# Surrogate-model predictions for real and hypothetical materials

ML-r2SCAN run on Pd₂Si/β-Ga₂O₃(100) Schottky junction finished: interfacial energy σ = 0.83 J m⁻²
ML-r2SCAN run on crystalline Re₃Mg/amorphous ZrO₂ interface (remark: a learned potential made the glass; this method failed a lab check) finished: effective work function (EWF) = 3.84 eV
ML-r2SCAN+U+rVV10 run on MnInO(GaO₄) (space group No. 62) finished: formation enthalpy = -1.94 eV per atom
ML-r2SCAN run on scandium in gold at 900 K finished: free energy of grain boundary segregation = -0.14 eV
ML-r2SCAN+rVV10 run on W₀.₃₅Si₀.₄₂H₀.₂₃ glass (density 2.331 g/cm³) (remark: a learned potential made the glass) finished: formation energy per atom (E_form) = 0.25 eV per atom
ML-r2SCAN, quasi-harmonic to first order run on Hg₂ZnTe₃ (space group No. 9) finished: average linear CTE at 300 K (r2SCAN) = 7.0 ×10⁻⁶ K⁻¹
ML-r2SCAN+D4 run on Ag2HgGeTe4 (space group I-4), (101) surface finished: surface energy γ = 0.30 J m⁻²
ML-r2SCAN+rVV10 run on Ta₂NbTe₂Se₄ (space group No. 156) finished: formation enthalpy = -0.76 eV per atom
ML-r2SCAN+rVV10 run on SnCaTe3 (space group P-31m), neutral Te vacancy, Te-rich finished: defect formation enthalpy ΔHf = 0.92 eV
ML-HSE06 run on SrW₂TeO₉ (space group No. 4), Oᵢ center (remark: further charges may be stable) finished: E(1+/0) - E_VBM = 1.35 eV
an ML model of a learned potential run on Ge–S glass (10 at.% Ge and 90 at.% S) finished: density ρ = 2.12 g cm⁻³
ML-r2SCAN+U run on Nd₂CoCO₆ (space group No. 14) finished: compression modulus = 151 GPa
an ML model of a dielectric-dependent hybrid with spin–orbit coupling run on β-Al1.5In0.5O3/β-In0.25Ga1.75O3 on β-Al0.25Ga1.75O3(010) (remark: this method failed a lab check) finished: valence-band edge of the first layer above that of the second layer = -0.19 eV
ML-r2SCAN with HSE06 band edges run on LaS/4H-SiC(0001̄) Schottky junction (remark: this method failed a lab check) finished: electron injection barrier = 2.75 eV
ML-r2SCAN+rVV10 run on KAg₃TiS₄ (space group No. 215), (100) facet finished: VBM depth below vacuum = 4.10 eV
ML-r2SCAN+rVV10 run on Bi₂Te₃ (2L) (remark: this method failed a lab check) finished: work of separation = 0.301 J m⁻²